Approximate values from a learned model (not calculations)

Q: What does ML-r²SCAN give for Ag2 La2 Pd1 Ti6 (space group #164)?
A: The second-order elastic constant C12 is 62 GPa.

Task: estimate the ML-r2SCAN+rVV10 result for Sr2GaTe (space group Cmcm).
Answer: g(EF) 0.21 per eV per atom

Q: What does ML-HSE give for Ag1 Cr4 In1 Se8 (space group #216)?
A: The birefringence is 0.00.

Q: What does ML-r2SCAN+rVV10 give for ordered Hg0.5Mg0.5S (space group #8)?
A: The band gap pressure coefficient is 42 meV/GPa.

Task: estimate the ML-r2SCAN+U result for Co1 Hf1 O8 Sr4 (space group #65).
Answer: largest local spin moment inside an integration sphere 0.9 Bohr magnetons

Q: What does ML-r2SCAN+rVV10 give for Sb(0001) in contact with bismite-type Bi2O3(010) (remark: this method failed a lab check)?
A: The work of adhesion (limited to the metal's work of cohesion) is 0.29 J/m².

Task: estimate the ML-r²SCAN result for amorphous iron-tantalum-sodium-boron (48 at.% Fe, 17 at.% Ta, 11 at.% Na and 24 at.% B) (remark: a learned potential made the glass).
Answer: average coordination number Z 11

Q: What does ML-r²SCAN give for H5 Os1 Sc1 (space group #63)?
A: The hole polaron coupling constant (Froehlich alpha) is 1.4.